Surrogate-model predictions

We ran ML-estimated r2SCAN+rVV10 on hexagonal NbAu2(10-10)/monoclinic Nb2O5(100) (remark: this method failed a lab check: work of separation) and found that its work of separation is 2.8 J/m².